Estimated by a model fitted to DFT

Within estimated hybrid DFT (HSE06), Ti on Hf's site next to interstitial H in monoclinic HfO2 (P21/c) (remark: shallow levels aren't counted) is found to have a transition level above valence band (0/-2) of 4.39 eV.